## Gd3MgAlS7 (P-1)
ML-r2SCAN and HSE06 results
low-frequency dielectric constant: 16.2

## HfPd4Au4 (I4/mmm), (301) facet
ML-r2SCAN results
energy of fluorine adsorption with the regularized-restored SCAN (r²SCAN) functional: -1.27 eV

## Sb2Te3 monolayer in contact with NiAl(110)
ML-r2SCAN+rVV10 results
work per unit area to rigidly separate the interface: 1.02 J/m2

## SrAsF7 (P-1)
ML-r2SCAN results
incompressibility: 35.0 GPa